Throughout this document, values are a machine-learned model's estimates of what the named functional would produce, not calculations or measurements. Some random noise has been added.

The entry for the CuPd(110)-on-rutile-type IrO2(100) interface carrying 9.4e14 atoms/cm² of H (remark: this method has passed no lab check, and failed one on pairs that react) records the ML-estimated r2SCAN+rVV10 impurity-modified work of separation as 1.7 J/m2.
The entry for an overlayer of Rh(001) on baddeleyite-type HfO2(-111) with 6.9e14 Si atoms per square centimetre at the buried interface (remark: not checked against measurements) records the ML-estimated r2SCAN interfacial work of separation as about 0.8 J/m².
If ML-estimated r2SCAN is used for an interface holding 0.92 ML of O between Mo(110) and LaOCl(001) (matlockite structure) (remark: not checked against measurements), the resulting work of separation is 0.09 J/m2.
For the interface between V(110) and K-ended KMgF3(001) (cubic perovskite structure) containing 4.2e14 atoms/cm² of F (remark: not checked against measurements), the ML-estimated r2SCAN relaxed work of adhesion is 0.12 J/m2.
For the interface between Bi(0001) and anti-rutile-type Ti2N(111) containing B at a coverage of 0.38 ML (remark: not checked against measurements), we find the ML-estimated r2SCAN relaxed separation work to be 1.2 J/m2.
If you need the relaxed separation work for the RuAl(110)/MgAl2O4(001) (spinel structure) stack with F at 0.20 monolayer coverage between the layers (remark: this method failed a lab check: a work of adhesion's change between two substrates), ML-estimated r2SCAN+rVV10 gives 0.8 J/m2.
In the case of a film of Cu(111) on MoO3(100) (molybdite structure) with 4.6e14 S atoms per square centimetre at the interface (remark: not checked against measurements), the relaxed work of separation (cost per unit area of detaching the film, with the impurity on the more favourable face) from ML-estimated r2SCAN is about 0.1 J/m².
The relaxed separation work obtained with ML-estimated r2SCAN+rVV10 for the Au(111)/TiSi2(010) (C49 structure) interface after the addition of 9.6 Ti atoms per square nanometre (remark: this method has passed no lab check, and failed one on pairs that react) is 3.76 J/m².
